Ni9Zr2Si [P4/mmm] by ML-r2SCAN => Poisson's ratio σ 0.304
KSrCl₃ [Pm3̄m] by ML-r2SCAN+rVV10 => Poisson's ratio σ 0.336
Ni₂Au₂Zn₇ [C2/m] by ML-r2SCAN => Poisson's ratio σ 0.367
V₈Cr₂Ni [C2/m] by ML-r2SCAN => Poisson's ratio σ 0.346
Ca₆ZrS₈ [Fm3̄m] by ML-r2SCAN+rVV10 => Poisson's ratio σ 0.218
Mg₄AlIn₄Pd₅ [P1̄] by ML-r2SCAN => Poisson's ratio σ 0.337
NaThBeSiAsO8 [P-1] by ML-r2SCAN => Poisson's ratio σ 0.287
Mg3AuH3 [P-3m1] by ML-r2SCAN => Poisson's ratio σ 0.265
NaGaI₃ [P2₁/m] by ML-r2SCAN+rVV10 => Poisson's ratio σ 0.278
Ca3Sr3Pd4 [Amm2] by ML-r2SCAN => Poisson's ratio σ 0.294
La₃Rh₂Ga [P4/mmm] by ML-r2SCAN => Poisson's ratio σ 0.405
La2Al4Ga4CuAu [Cm] by ML-r2SCAN => Poisson's ratio σ 0.260
Co₆P₄ClF [I4̄3m] by ML-r2SCAN => Poisson's ratio σ 0.310
BaSr₂Ga₂Si₂ [Immm] by ML-r2SCAN => Poisson's ratio σ 0.200
Mn2O3H [Amm2] by ML-r2SCAN+U => Poisson's ratio σ 0.298
Mg3TaNbO8 [Aem2] by ML-r2SCAN => Poisson's ratio σ 0.283
SrRuNiP₂ [I4̄m2] by ML-r2SCAN => Poisson's ratio σ 0.296
BaPrCuSe₃ [Cmcm] by ML-r2SCAN+rVV10 => Poisson's ratio σ 0.298
SrNp₃S₆ [P6₃/mcm] by ML-r2SCAN => Poisson's ratio σ 0.286
MoNi₅ [P6̄2m] by ML-r2SCAN => Poisson's ratio σ 0.352
NiPdTeSc6 [P42nm] by ML-r2SCAN+U => Poisson's ratio σ 0.313
CaNiO₂ [Pmmn] by ML-r2SCAN+U => Poisson's ratio σ 0.265
Y₂RuIr₃ [R3̄m] by ML-r2SCAN => Poisson's ratio σ 0.330
Mg₂Ag₄RhSi₃ [P4̄m2] by ML-r2SCAN => Poisson's ratio σ 0.385
AgSeO₃F [P2₁] by ML-r2SCAN => Poisson's ratio σ 0.361
SrMg₄Sn₃ [P4/mmm] by ML-r2SCAN => Poisson's ratio σ 0.230
Mg₂CdAs₂ [Cmc2₁] by ML-r2SCAN+rVV10 => Poisson's ratio σ 0.290
HgAlSe3 [R-3] by ML-r2SCAN => Poisson's ratio σ 0.360
BaSr2(AsO4)2 [R-3m] by ML-r2SCAN => Poisson's ratio σ 0.295
Ba₂Pd₄AuSn₃ [P4̄m2] by ML-r2SCAN => Poisson's ratio σ 0.408
NiAg₃ [I4/mmm] by ML-r2SCAN => Poisson's ratio σ 0.360
Sc₂ZrRh₃ [Cmmm] by ML-r2SCAN => Poisson's ratio σ 0.414